Machine-learning estimates, not calculations

Q: What does estimated DFT-HSE06 give for the complex formed by a chromium interstitial defect and a substitutional aluminum impurity at the silicon site in Si₂N₂O in Cmc2₁?
A: The pair binding energy (neutral pair from neutral constituents, positive means attraction) is 4.06 eV.

Task: estimate the ML-predicted DFT-HSE06 result for the complex formed by a zirconium vacancy defect and a substitutional calcium impurity at the zirconium site in monoclinic ZrO₂ (remark: shallow levels aren't counted).
Answer: transition level (2−/0) above Ev 1.53 eV

Task: estimate the estimated DFT-HSE06 result for the complex formed by the silicon self-interstitial and a lithium interstitial defect in c-Si.
Answer: pair binding energy (Liᵢ[+] + Siᵢ[0] ⇌ (Liᵢ–Siᵢ)[+], positive means attraction) 0.66 eV

Q: What does surrogate DFT-r2SCAN give for antimony diffusing interstitially in diamond-cubic Ge (singly negative)?
A: The migration barrier is 0.98 eV.

Task: estimate the ML-estimated DFT-HSE06 result for Sr on Al's site next to interstitial H in wurtzite AlN in P63mc.
Answer: pair binding energy (Sr_Al[−] + Hᵢ[−] ⇌ (Sr_Al–Hᵢ)[2−], positive means attraction) -0.23 eV

Q: What does surrogate DFT-HSE06 give for the complex formed by a substitutional tin impurity at the indium site and a substitutional copper impurity at the indium site in CuAu-I ordered In₀.₅Ga₀.₅As in P4̄m2 (compositionally ordered alloy)?
A: The pair binding energy (EF = Ev + Eg/2, positive means attraction) is 0.52 eV.

Task: estimate the ML-DFT-HSE06 result for the complex formed by a nitrogen interstitial defect and a substitutional magnesium impurity at the silicon site in alpha-quartz SiO₂ in P3₂21.
Answer: pair binding energy (Mg_Si[2−] + Nᵢ[0] ⇌ (Mg_Si–Nᵢ)[2−], positive means attraction) 0.44 eV

Task: estimate the surrogate DFT-r2SCAN result for manganese diffusing interstitially in bixbyite In₂O₃ (singly positive).
Answer: migration barrier 0.8 eV

Q: What does ML-predicted DFT-HSE06 give for In on C's site next to interstitial F in 4H-SiC in P63mc?
A: The pair binding energy (p-type limit, EF = Ev, positive means attraction) is 1 eV.

Task: estimate the surrogate DFT-HSE06 result for the complex formed by a sodium interstitial defect and a substitutional nickel impurity at the tin site in rutile SnO₂.
Answer: pair binding energy (EF = Ev + Eg/2, positive means attraction) 0.84 eV

Task: estimate the ML-DFT-HSE06 result for interstitial C next to interstitial Cl in C in Fd-3m.
Answer: pair binding energy (Cᵢ[−] + Clᵢ[0] ⇌ (Cᵢ–Clᵢ)[−], positive means attraction) 4.84 eV

Task: estimate the ML-DFT-HSE06 result for the complex formed by a substitutional fluorine impurity at the arsenic site and a substitutional beryllium impurity at the aluminum site in zincblende AlAs in F4̄3m (remark: shallow levels aren't counted).
Answer: transition level (−/+) above Ev 1.39 eV

Task: estimate the ML-DFT-HSE06 result for the complex formed by a fluorine interstitial defect and a substitutional iron impurity at the hafnium site in monoclinic HfO₂ (remark: shallow levels aren't counted).
Answer: double acceptor level (2−/−) above Ev 1.93 eV

Task: estimate the ML-predicted DFT-HSE06 result for gold diffusing interstitially in corundum Al₂O₃ (triply positive).
Answer: migration barrier 2.83 eV

Q: What does estimated DFT-r2SCAN give for silicon-vacancy-assisted migration of silicon-site indium in orthorhombic NiSi?
A: The migration barrier is 1.98 eV.

Q: What does ML-estimated DFT-HSE06 give for the complex formed by a chlorine interstitial defect and a beryllium interstitial defect in wurtzite GaN in P6₃mc (remark: shallow levels aren't counted)?
A: The double donor level (+/2+) above Ev is 1.53 eV.

Task: estimate the ML-predicted DFT-HSE06 result for interstitial Co next to interstitial Ni in cubic Y2O3 in Ia-3 (remark: shallow levels aren't counted).
Answer: acceptor level (−/0) above Ev 5.01 eV

Q: What does surrogate DFT-HSE06 give for Fe on Ge's site next to Mo on Ge's site in alpha-quartz GeO2 in P3121 (remark: shallow levels aren't counted)?
A: The donor level (0/+) above Ev is 3.01 eV.

Q: What does ML-predicted DFT-HSE06 give for the complex formed by a sodium interstitial defect and a substitutional silicon impurity at the molybdenum site in molybdenite (MoS₂) in P6₃/mmc?
A: The pair binding energy (Si_Mo[2−] + Naᵢ[+] ⇌ (Si_Mo–Naᵢ)[−], positive means attraction) is 1.14 eV.

Q: What does surrogate DFT-HSE06 give for the complex formed by a substitutional yttrium impurity at the gallium site and a substitutional molybdenum impurity at the gallium site in β-Ga₂O₃?
A: The pair binding energy (neutral pair from neutral constituents, positive means attraction) is 0.07 eV.

Q: What does ML-predicted DFT-r2SCAN give for molybdenum-vacancy-assisted migration of molybdenum-site indium in bcc Mo?
A: The migration barrier is 1.72 eV.

Task: estimate the ML-predicted DFT-HSE06 result for the complex formed by a substitutional scandium impurity at the zinc site and a substitutional beryllium impurity at the zinc site in B4 ZnO.
Answer: pair binding energy (Be_Zn[0] + Sc_Zn[+] ⇌ (Be_Zn–Sc_Zn)[+], positive means attraction) 0.1 eV

Q: What does surrogate DFT-HSE06 give for the complex formed by a phosphorus vacancy defect and a substitutional arsenic impurity at the indium site in zincblende InP (remark: shallow levels aren't counted)?
A: The double donor level (+/2+) above Ev is 0.35 eV.

Q: What does ML-DFT-HSE06 give for the complex formed by an oxygen vacancy defect and a substitutional phosphorus impurity at the oxygen site in alpha-SnO in P4/nmm?
A: The pair binding energy (n-type limit, EF = Ec, positive means attraction) is 0.36 eV.